Estimated by a model fitted to DFT

With surrogate HSE06, we obtain for Cr_i–Ta_Hf in hafnium dioxide (space group #29) an E_bind (n-type limit, EF = Ec, positive means attraction) of -0.32 eV.